{"formula": "Ti3GeN(100) surface", "sg": "Pm-3m, No. 221", "xc": "ML-RPBE", "hydrogen adsorption energy calculated with the RPBE functional [eV]": -0.6}